Estimated by a model fitted to DFT

surrogate DFT-r2SCAN predicts that interstitial Cr (Cr_i) diffusion in LAO (R-3c, #167) (rhombohedral, +1 charge state) has a migration barrier of 1.5 eV.
surrogate DFT-r2SCAN predicts that the I–vacancy pair moving on the P sublattice in indium(III) phosphide (F-43m, #216) (zinc-blende, -1 charge state) has a migration barrier of 2.61 eV.
ML-DFT-HSE06 gives S migration by the interstitial mechanism in Si2N2O (Cmc21) (orthorhombic, charge +2) a migration barrier of 1.05 eV.
ML-predicted DFT-r2SCAN predicts that interstitial H (H_i) diffusion in zinc(II) oxide (P6_3mc, #186) (wurtzite, -1 charge state) has a migration barrier of 1.03 eV.
surrogate DFT-r2SCAN gives interstitial N (N_i) diffusion in zirconium dioxide (P2_1/c, #14) (monoclinic, -1 charge state) a migration barrier of 2.12 eV.
surrogate DFT-HSE06 predicts that interstitial W (W_i) diffusion in silicon carbide (P6_3mc, #186) (4H, +1 charge state) has a migration barrier of 2.5 eV.
ML-DFT-HSE06 gives interstitial Ti (Ti_i) diffusion in silicon nitride (P6_3/m, #176) (β-phase, +4 charge state) a migration barrier of 0.53 eV.
ML-estimated DFT-r2SCAN gives the Cl–vacancy pair moving on the As sublattice in aluminum arsenide (F-43m, #216) (zinc-blende, +3 charge state) a migration barrier of 2.41 eV.
ML-DFT-r2SCAN gives the Cu–vacancy pair moving on the Si sublattice in nickel disilicide (Fm-3m, #225) (fluorite-type) a migration barrier of 1.71 eV.
estimated DFT-r2SCAN predicts that interstitial As (As_i) diffusion in stannous oxide (P4/nmm, #129) (tetragonal, +3 charge state) has a migration barrier of 1.02 eV.
ML-estimated DFT-HSE06 gives interstitial N (N_i) diffusion in hafnium orthosilicate (I4_1/amd, #141) (zircon-type, -1 charge state) a migration barrier of 1.46 eV.
ML-predicted DFT-r2SCAN gives the Si–vacancy pair moving on the As sublattice in gallium(III) arsenide (F-43m, #216) (zinc-blende, -2 charge state) a migration barrier of 2.75 eV.
ML-predicted DFT-r2SCAN predicts that interstitial Mn (Mn_i) diffusion in gallium(III) oxide (C2/m, #12) (β-phase, neutral) has a migration barrier of 0.07 eV.
ML-predicted DFT-r2SCAN gives P migration by the vacancy mechanism in ZnSe (F-43m) (zinc-blende, on Se's site, paired with a vacancy of Se, charge +1) a migration barrier of 1.65 eV.
ML-estimated DFT-r2SCAN gives Cu migration by the vacancy mechanism in TaC (Fm-3m) (rock-salt, on C's site, paired with a vacancy of C) a migration barrier of 3.89 eV.
ML-DFT-r2SCAN predicts that interstitial Ti (Ti_i) diffusion in ordered In0.5Ga0.5As (P-4m2, #115) (ordered zinc-blende, +4 charge state) has a migration barrier of 1.51 eV.